# Values estimated by a neural network for known or invented materials (not simulated directly)

F4NiZn (C2/c, No. 15) was studied in ML-r2SCAN meta-GGA, where its lattice vibrational free energy at 50 K equals 50.9 meV/atom.

Within ML-r2SCAN meta-GGA, BGe3Rh2 (Pn-3m, No. 224) is found to have a D(E_F) of 0.346 per eV per atom.

B6Be3F2O11 (P21, No. 4) was studied in ML-r2SCAN meta-GGA, where its piezoelectric coefficient d_33 maximized over crystal orientation equals 1.4 pC/N.

Au6Ge2Ni7 (R-3m, No. 166) was studied in ML-r2SCAN meta-GGA, where its maximum magnetic moment on an individual atom equals 0.39 μ_B.